A fitted model's guesses for real and hypothetical materials (not calculations)

ML-r2SCAN run on Mg2In3Sn3 (Pmmm) finished: predicted E_g = 0.00 eV
ML-r²SCAN+U run on Cu4 O44 Pt1 Si6 W9 (P3) finished: predicted E_g = 0.67 eV